formula; symmetry; system; theory; remark; result
Al2MoS6; Pbca; -; ML-HSE06 hybrid DFT; -; ion-clamped dielectric constant 6.19
orthorhombic NaZrBN₂O₅; Pmmn; (101) facet, from the bulk band edges; ML-HSE06 hybrid DFT; -; ionisation energy 6.86 eV
monoclinic RbAm₂F₈; C2/m; (201̄) facet; ML-RPBE; -; Ead of N using RPBE 2.99 eV
monoclinic Sr₃HfNb₂AlIn₂; P2/m; -; ML-r2SCAN meta-GGA; -; E_f -0.17 eV per atom
tungsten digermanide/In₂AsP(001) Schottky junction; -; -; ML-r2SCAN meta-GGA; -; specific interfacial energy 1.22 J/m2
ML antimony telluride/molybdenum disilicide (110) interface; -; -; ML-r2SCAN+rVV10 with HSE06 band edges; this method failed a lab check; Schottky barrier to the conduction band -0.24 eV
amorphous Zr₁₂.₇Sr₁₁.₅La₇.₃Ti₆.₉O₆₁.₆; -; -; ML-r2SCAN meta-GGA; a learned potential made the glass; total dielectric constant (electronic + ionic) 19.4
tetragonal HfPdAg₂; I4/mmm; -; ML-r2SCAN meta-GGA; -; E_f -0.25 eV per atom
cubic Ba₂YTaO₆; Fm3̄m; -; ML-r2SCAN+rVV10; -; modulus of rigidity (G) 90 GPa
tetragonal RbKRe₂O₈; I4̄; -; ML-r2SCAN meta-GGA; -; predicted band gap 4.56 eV
cubic Y; Im3̄m; dilute Bi impurity; ML-r2SCAN meta-GGA; -; enthalpy of dissolution of the solute from its elemental form -1.95 eV
ML palladium diselenide/palladium(111) interface; -; -; ML-r2SCAN+rVV10 with HSE06 band edges; this method failed a lab check; Schottky barrier to the conduction band 1.03 eV
trigonal Sc₃As₂Te; P3̄m1; -; ML-r2SCAN+rVV10; -; free-carrier plasma frequency 3.41 eV
trigonal La₂O₂Te; P3̄m1; -; ML-r2SCAN meta-GGA; -; static dielectric constant ε0 16.6
Be3Nb2Al3V3O17; Pnma; -; ML-r2SCAN, quasi-harmonic to first order; -; αV/3 at 300 K (r2SCAN) 5.1 ppm/K
trigonal La₅Y₃₅Cu₃₂PtAu₇; P3̄m1; -; ML-r2SCAN meta-GGA; -; free-carrier plasma frequency 2.63 eV